These calculated values have been blurred a little, so none is exact

approximate HSE06 run on zinc-blende InP, Be_In-C_P pair finished: energy of the -1/-2 transition below the conduction band bottom = 0.83 eV